ML estimates for known or invented materials

## Ga21In5Te74 glass (at.%)
ML-r2SCAN results
remark: a learned potential made the glass
ε(0): 25

## Ge68Te19S13 glass (at.%)
ML-r2SCAN results
remark: a learned potential made the glass
ε(0): 25

## amorphous Si78Mg22 oxynitride with 32% N
ML-r2SCAN results
remark: a learned potential made the glass
ε(0): 6.8

## amorphous Ta52La48 oxide
ML-r2SCAN results
remark: a learned potential made the glass
ε(0): 21

## Al2O3–P2O5–BaO glass (44.9 mol% Al2O3, 24.6 mol% P2O5, 30.5 mol% BaO)
ML-r2SCAN results
remark: a learned potential made the glass
ε(0): 8

## SnO2–SiO2 glass (59 mol% SnO2, 41 mol% SiO2)
ML-r2SCAN results
remark: a learned potential made the glass
ε(0): 9

## amorphous Ag46Si15Ga39
ML-r2SCAN results
remark: a learned potential made the glass
ε(0): 19

## amorphous Nb76Al24 oxide
ML-r2SCAN results
remark: a learned potential made the glass
ε(0): 18

## amorphous Ge16Te11W14Se59
ML-r2SCAN results
remark: a learned potential made the glass
ε(0): 11

## Ge6As2Te58Se34 glass (at.%)
ML-r2SCAN results
remark: a learned potential made the glass
ε(0): 25

## Si51O6H43 glass (at.%, mass density 1.896 g cm⁻³)
ML-r2SCAN results
remark: a learned potential made the glass
ε(0): 8

## amorphous As77Hf16Y7 oxynitride with 8% N
ML-r2SCAN results
remark: a learned potential made the glass
ε(0): 11

## amorphous Ti79Mg21 oxide
ML-r2SCAN results
remark: a learned potential made the glass
ε(0): 27

## amorphous Ga25As16Sb6In53
ML-r2SCAN results
remark: a learned potential made the glass
ε(0): 26

## ZrO2–PbO glass (67 mol% ZrO2, 33 mol% PbO)
ML-r2SCAN results
remark: a learned potential made the glass
ε(0): 23

## Ga2O3–SnO2–SiO2 glass (34.2 mol% Ga2O3, 49.7 mol% SnO2, 16.1 mol% SiO2)
ML-r2SCAN results
remark: a learned potential made the glass
ε(0): 12